A fitted model's guesses for materials that may not exist (not first-principles results)

ML-HSE06 hybrid DFT run on trigonal ZnBa₃P₂O₉ (P3̄m1, no. 164), oxygen vacancy (V_O) (remark: further charges may be stable) finished: (+1/0) level relative to the valence band maximum = 2.83 eV
ML-r²SCAN with HSE06 band edges run on orthorhombic PdCd₁₅Te₁₅ (Pmn2₁, no. 31), interstitial hydrogen atom (Hᵢ) (remark: further charges may be stable) finished: (+1/0) level relative to the valence band maximum = 0.94 eV
ML-DD-RSH-CAM run on orthorhombic ZnSiC₂ (Pna2₁, no. 33), carbon vacancy (V_C) (remark: further charges may be stable) finished: (+1/0) level relative to the valence band maximum = 1.15 eV
ML-r²SCAN+rVV10 with HSE06 band edges run on Au2(SeO3)2(SeO4) (Cmc21), Sm on Au's site (remark: further charges may be stable; 4f levels left out) finished: (+1/0) level relative to the valence band maximum = 0.73 eV
ML-HSE06 hybrid DFT run on triclinic Mo₄Na₃K₅O₁₆ (P1, no. 1), interstitial lithium atom (Liᵢ) (remark: further charges may be stable) finished: (+1/0) level relative to the valence band maximum = 4.76 eV
ML-r²SCAN with HSE06 band edges run on ZnSiAs2 (I-42d), As vacancy (remark: further charges may be stable) finished: (+1/0) level relative to the valence band maximum = 0.45 eV
ML-r²SCAN with HSE06 band edges run on orthorhombic CdSbS₂Cl (Pnma, no. 62), substitutional silicon impurity at the antimony site (Si_Sb) (remark: further charges may be stable) finished: (+1/0) level relative to the valence band maximum = 1.28 eV
ML-HSE06 hybrid DFT run on Y3CuO6 (P-1), Ti on Cu's site (remark: further charges may be stable) finished: (+1/0) level relative to the valence band maximum = 1.29 eV
ML-r²SCAN+rVV10 with HSE06 band edges run on Ca5N4 (Cmce), N vacancy (remark: further charges may be stable) finished: (+1/0) level relative to the valence band maximum = 1.53 eV
ML-HSE06 hybrid DFT run on CdSnP2 (I-42d), Sm on Cd's site (remark: further charges may be stable; 4f levels left out) finished: (+1/0) level relative to the valence band maximum = 1.22 eV
ML-HSE06 hybrid DFT run on tetragonal Sr₂Ba₂NaSiS₄ (P4̄2m, no. 111), barium vacancy (V_Ba) (remark: further charges may be stable) finished: (+1/0) level relative to the valence band maximum = 0.25 eV
ML-HSE06 hybrid DFT run on In2AlAsP2 (Cc), P vacancy (remark: further charges may be stable) finished: (+1/0) level relative to the valence band maximum = 1.07 eV
ML-r²SCAN with HSE06 band edges run on orthorhombic Li₄GeO₄ (Cmcm, no. 63), substitutional fluorine impurity at the oxygen site (F_O) (remark: further charges may be stable) finished: (+1/0) level relative to the valence band maximum = 4.31 eV
ML-HSE06 hybrid DFT run on orthorhombic MgHgS₂ (Pmn2₁, no. 31), sulfur-on-mercury antisite (S_Hg) (remark: further charges may be stable) finished: (+1/0) level relative to the valence band maximum = 0.70 eV
ML-HSE06 hybrid DFT run on cubic InTl₃F₆ (Fm3̄m, no. 225), substitutional sulfur impurity at the fluorine site (S_F) (remark: further charges may be stable) finished: (+1/0) level relative to the valence band maximum = 1.52 eV
ML-DD-RSH-CAM run on orthorhombic AuRb₃Ge₄ (Pmmn, no. 59), substitutional antimony impurity at the germanium site (Sb_Ge) (remark: further charges may be stable) finished: (+1/0) level relative to the valence band maximum = 1.39 eV